Compound & Space group & Case & Method & E_surf [J m⁻²] \\
\hline
(100)-oriented KC4O3N2H4I surface & P2_1/c & - & ML-r2SCAN & 0.11 \\
(2-10)-oriented V2Mo3Mg3 surface & P-1 & - & ML-r2SCAN & 1.63 \\
LaRhAg & Cmcm & (010) surface & ML-r2SCAN & 0.91 \\
(100)-oriented B4Se3 surface & Pnma & - & ML-r2SCAN+rVV10 & 0.24 \\
(11-23)-oriented ordered Mg0.8Hg0.2S surface & R3m & - & ML-r2SCAN & 0.65 \\
(101)-oriented AuGa17Sb6S36 surface & Pm & - & ML-r2SCAN & 0.25 \\
(110)-oriented ErZnAsO surface & P4/nmm & - & ML-r2SCAN+rVV10 & 1.13 \\
(010)-oriented Na2MnSnS4 surface & C2 & - & ML-r2SCAN+rVV10 & 0.48 \\